compound & symmetry & functional & result \\
\hline
orthorhombic SrGa₂I₄ & Cmmm, orthorhombic & ML-r2SCAN+rVV10 & hole mass 0.58 m_e \\
orthorhombic Rb₄Ca₃Si₅P₁₀ & Pnc2, orthorhombic & ML-r2SCAN+rVV10 & hole mass 1.34 m_e \\
cubic H₂NaMoF₆ & Fm-3m, cubic & ML-r2SCAN+U & hole mass 18.5 m_e \\
Ag3Sr2BiO6 & C2/m & ML-r²SCAN & hole mass 1.90 m_e \\
monoclinic KAgLaCl₅ & C2/c, monoclinic & ML-r2SCAN+rVV10 & hole mass 6.9 m_e \\
triclinic SbClF₈ & P-1, triclinic & ML-r²SCAN & hole mass 29.6 m_e \\
triclinic Ba₄MgTi₂ZnSe₁₀ & P-1, triclinic & ML-r2SCAN+rVV10 & hole mass 1.10 m_e \\
PbGdInBr6 & P312 & ML-r2SCAN+rVV10 & hole mass 1.24 m_e \\
AgGeHCN4O2 & P21/c & ML-r2SCAN+rVV10 & hole mass 4.7 m_e \\
orthorhombic RaGe₂O₂N₂ & Pcca, orthorhombic & ML-r²SCAN & hole mass 2.19 m_e \\
orthorhombic KCuNiF₆ & Pnma, orthorhombic & ML-r2SCAN+U+rVV10 & hole mass 8.4 m_e \\
BaGe2Se6S2 & P21212 & ML-r2SCAN+rVV10 & hole mass 2.09 m_e \\
orthorhombic Rb₃Sr₂SbO₆ & Pnma, orthorhombic & ML-r²SCAN & hole mass 5.6 m_e \\
triclinic C₁₀Tl₁₂AgN₇Zn₃ & P-1, triclinic & ML-r2SCAN+rVV10 & hole mass 0.86 m_e \\
YB(PO4)2 & C2 & ML-r2SCAN+U & hole mass 4.2 m_e \\
double perovskite Ba₂CoMoO₆ & - & ML-r2SCAN+U & hole mass 4.6 m_e \\
monoclinic Fr₂RbLuF₆ & P2₁, monoclinic & ML-r²SCAN & hole mass 16.3 m_e \\
Cs3BaGe2Br9 & P-3m1 & ML-r2SCAN+rVV10, averaged at 300 K & mean hole mass 0.47 mₑ \\
kaliochalcite (KCu₂H₃S₂O₁₀) & - & ML-r²SCAN & hole mass 7.1 m_e \\
monoclinic Hg₄GeO₆ & Cc, monoclinic & ML-r2SCAN+rVV10 & hole mass 2.75 m_e \\
triclinic Ca₃ZnTe₄ & P1, triclinic & ML-r2SCAN+rVV10 & hole mass 1.00 m_e \\
orthorhombic Cs₄Rb₆Mn₅Sn₅S₂₀ & Pmc2₁, orthorhombic & ML-r2SCAN+rVV10 & hole mass 15.1 m_e \\
CCrWO6 & P42nm & ML-r2SCAN+U & hole mass 3.9 m_e \\
orthorhombic WO₂Cl₂ (tungstyl chloride) & Pnma, orthorhombic & ML-r²SCAN & hole mass 2.90 m_e \\
monoclinic H₂₀C₁₈SeBrN₃F₈ & C2/m, monoclinic & ML-r2SCAN+rVV10 & hole mass 7.6 m_e \\
tetragonal Mn₂Tl₂ZnCl₉ & P-4, tetragonal & ML-r2SCAN+U+rVV10 & hole mass 4.9 m_e \\
monoclinic RbSbCl₆ (rubidium hexachloroantimonate(V)) & C2/m, monoclinic & ML-r2SCAN+rVV10 & hole mass 3.10 m_e \\
triclinic C₂₂H₃₂CdN₁₂O₁₀ & P-1, triclinic & ML-r2SCAN+rVV10 & hole mass 13.1 m_e \\
tetragonal CuZnGeO₄ & P4₁22, tetragonal & ML-r²SCAN & hole mass 8.2 m_e \\
trigonal BaSn(AsO₄)₂ & P-3, trigonal & ML-r²SCAN & hole mass 3.4 m_e \\
tetragonal ScNbO₄ (scandium orthoniobate) & I-4, tetragonal & ML-r²SCAN & hole mass 5.9 m_e \\
monoclinic SiTe₂O₆ & Cc, monoclinic & ML-r²SCAN & hole mass 3.4 m_e \\